Estimates, from a fitted model

ML-estimated dielectric constant ε_∞:
Ba1.84Sr0.16Mg2Fe12S22 8.8
TbFeS3 9.8
Cs4Cr3F13 2.15
As0.9P0.1I3 7.0
In2.0433Ga0.0417O3 4.04
SrNdBO4 3.50
ScI3 4.79
ordered BaSrFe6O11 4.55
Cu3V2P8Ni3O31 3.36
P2S3 5.7
RbZnCl3 (Pm-3m, #221) 2.98
MnNi(CoO2)4 6.0
MnNd2Ti3O10 5.1
ReBr4 5.3
ZrMnO3 (R-3, #148) 4.32
Fe0.92Cr2S3.98Se0.02 11.6
Cd2Si 17.5
O7Pr2Ti2 5.0
Ru3AuBr12 6.4
KGd2Te5Ag3 9.1